# Output of a DFT surrogate for possibly hypothetical materials (not first-principles results)

formula  functional  remark  result
Cu3Au(111)/yttrium fluoride (001)  ML-r2SCAN+rVV10  this method failed a lab check  ideal work of separation (W_sep) 0.59 J m⁻²
barium hexafluoronickelate(IV) (10-10) (R-3m)/AlGa3N4(010) (Cm) [wurtzite (11-20)] interface  ML-r2SCAN+rVV10  this method failed a lab check  separation work 1.06 J m⁻²